Predictions of a model fitted to DFT for materials that may not exist.

At the ML-r2SCAN level, KAuF<sub>4</sub> (potassium tetrafluoroaurate(III)) (I4/mcm) shows an elastic constant (C33) of 46 GPa.
At the ML-r2SCAN level, Yb₃HoGe₄Rh₂ (Pm) shows an elastic constant (C33) of 134 GPa.
At the ML-r2SCAN level, RuGa (P6/mmm) shows an elastic constant (C33) of 354 GPa.
At the ML-r2SCAN+rVV10 level, HfScSe<sub>4</sub> (C2/m) shows an elastic constant (C33) of 96 GPa.
At the ML-r2SCAN level, Tl<sub>2</sub>SeClF<sub>5</sub> (P2<sub>1</sub>/c) shows an elastic constant (C33) of 32 GPa.
According to ML-r2SCAN, Ti<sub>16</sub>O<sub>31</sub> (Imm2) has an elastic constant (C33) of 317 GPa.
According to ML-r2SCAN, CaMg<sub>2</sub>Pd<sub>4</sub>Al (R-3m) has an elastic constant (C33) of 116 GPa.
According to ML-r2SCAN, Ag<sub>3</sub>Al (P6<sub>3</sub>/mmc) has an elastic constant (C33) of 179 GPa.
According to ML-r2SCAN, Mn<sub>2</sub>C (Pnnm) has an elastic constant (C33) of 279 GPa.
According to ML-r2SCAN, Li<sub>2</sub>Rh<sub>3</sub>Sn (Immm) has an elastic constant (C33) of 203 GPa.
At the ML-r2SCAN level, Ca3CuAg3Sn2 (P-62m) shows an elastic constant (C33) of 83 GPa.
According to ML-r2SCAN, ScW<sub>2</sub>B<sub>6</sub> (I-4m2) has an elastic constant (C33) of 531 GPa.
At the ML-r2SCAN level, CaYLiS<sub>3</sub> (C2/m) shows an elastic constant (C33) of 105 GPa.
According to ML-r2SCAN+rVV10, AlZr<sub>2</sub>Te<sub>4</sub> (P2/m) has an elastic constant (C33) of 74 GPa.
At the ML-r2SCAN level, Rb<sub>5</sub>Al<sub>2</sub>Hf<sub>4</sub> (P-1) shows an elastic constant (C33) of 36 GPa.
According to ML-r2SCAN, TiNbYC (P6<sub>3</sub>mc) has an elastic constant (C33) of 189 GPa.